Approximate values from a learned model for possibly hypothetical materials (not calculations):

HfAlO2 in R-3m | ML-r2SCAN | average sound speed v_avg 3.73 km/s
hexagonal Ba2OSb2Zn2 in P6_3/mmc | ML-r2SCAN+rVV10 | average sound speed v_avg 2.64 km/s
orthorhombic CrNNi in Pnma | ML-r2SCAN | average sound speed v_avg 4.43 km/s
tetragonal ordered Ba0.5Sr0.5Ni2Sn2 in I4_1/amd | ML-r2SCAN+rVV10 | average sound speed v_avg 2.21 km/s
hexagonal Cu4HfIn in P6_3 | ML-r2SCAN | average sound speed v_avg 2.62 km/s
trigonal O9Pb4Ru2 in P321 | ML-r2SCAN | average sound speed v_avg 1.99 km/s
Hf2Rh3Zn in P4mm | ML-r2SCAN | average sound speed v_avg 2.37 km/s
tetragonal Bi2TeY2 in P4/nmm | ML-r2SCAN | average sound speed v_avg 2.21 km/s
rhombohedral Sc2Te6Zn3 in R3 | ML-r2SCAN+rVV10 | average sound speed v_avg 2.10 km/s
hexagonal CFeGaMo in P-6m2 | ML-r2SCAN | average sound speed v_avg 3.99 km/s
rhombohedral AsBa4Ge3Pt3Rh9 in R-3m | ML-r2SCAN | average sound speed v_avg 2.32 km/s
orthorhombic Cu3Ge2SnTe3 in Pca2_1 | ML-r2SCAN | average sound speed v_avg 2.29 km/s